Estimates for ideal, clean interfaces

Ta3B2(111) on SrAgP(10-12) | ML-predicted r2SCAN+rVV10 (remark: this method failed a lab check: work of separation) | work per unit area to separate the interface into two free surfaces 2.34 J/m²
LaCuOS(001) on TlBr(100) | ML-predicted r2SCAN+rVV10 | work per unit area to separate the interface into two free surfaces 0.73 J/m²